Machine-learning estimates, not calculations

fluorite CaF2, Li on Ca's site next to interstitial Cr; ML-HSE06 (remark: shallow levels aren't counted); thermodynamic -1/-2 level above the valence band 9.28 eV
HfZrO4 (Pc), V_Zr defect and one Y atom in place of a host Hf atom on neighbouring sites, an ordered alloy; ML-HSE06; binding energy of the -1 complex 0.49 eV
α-quartz SiO2, Ge at a site normally held by Si paired with substitutional Zn on the Si site at nearest-neighbour distance; ML-predicted HSE06 (remark: shallow levels aren't counted); CBM-referenced depth of ε(-1/-2) 4.96 eV
monoclinic ZrO2 (P21/c), Si replacing an O atom next to a Cr_i interstitial; surrogate HSE06 (remark: shallow levels aren't counted); +2/+1 ionization level above the VBM 2.85 eV
wurtzite AlN (P63mc), 1NN complex of Mg at a site normally held by Al with Fe at a site normally held by Al; estimated HSE06; stabilization energy of the pair in Fe_Al(-1) + Mg_Al(-1) → Fe_Al–Mg_Al(-2) -0.5 eV
SiGe (F-43m), Se(i) in charge state 0, ordered zinc-blende; ML-r2SCAN; migration barrier 1.49 eV
cubic BAs (F-43m), C interstitial with a single Cu interstitial as its nearest neighbour; ML-predicted HSE06; binding energy for C_i(0) + Cu_i(0) → C_i–Cu_i(0) 0.98 eV
GaAs, 0 state of Cd in interstitial configuration, zinc-blende; ML-estimated HSE06; rate-limiting migration barrier 0.84 eV
β-Ga2O3, nearest-neighbor pair of a Fe atom at an interstitial site and Sc at a Ga site; surrogate HSE06 (remark: shallow levels aren't counted); thermodynamic +2/+1 level above the valence band 2.06 eV
romarchite (SnO), nearest-neighbor pair of F substituting for O and Be on the Sn site; surrogate HSE06; defect-pair binding energy for Be_Sn(0) + F_O(+1) → Be_Sn–F_O(+1) 0.3 eV
silicon, Ag occupying one Si site and Re substituting for Si on neighbouring sites; ML-estimated HSE06; energy released by the reaction Ag_Si(0) + Re_Si(+1) → Ag_Si–Re_Si(+1) 2.04 eV
bixbyite Sc2O3, Ca_Sc-O_Sc pair; estimated HSE06 (remark: shallow levels aren't counted); transition level below conduction band (-4/-6) 0.17 eV